Approximate values from a learned model for known or invented materials (not first-principles results):

formula & symmetry & system & functional & remark & ε(0/1−) − E_v [eV] \\
\hline
Cu₃VS₄ & #215 & Br on the S site & ML-DFT-HSE06 & further charges may be stable & 1.52 \\
Bi2S2Se & R-3m & Se on Bi's site & ML-DD-RSH-CAM & further charges may be stable & 0.76 \\
ZnPdF6 & R-3 & Pd on Zn's site & ML-DD-RSH-CAM & further charges may be stable & 5.65 \\
Ba₈SeS₇ & #53 & Sb on the S site & ML-DFT-HSE06 & further charges may be stable & 1.61 \\
Ag₂SeO₃ & #156 & Se vacancy & ML-r2SCAN+rVV10 with HSE06 band edges & further charges may be stable & 1.33 \\
Mg₂TeS & #122 & Te vacancy & ML-DFT-HSE06 & further charges may be stable & 3.24 \\
chalcopyrite CdSiSb₂ & - & Mg on the Cd site & ML-r2SCAN+rVV10 with HSE06 band edges & further charges may be stable & 1.25 \\
ZnSnSbAs & #9 & C on the As site & ML-r2SCAN+rVV10 with HSE06 band edges & further charges may be stable & 0.01 \\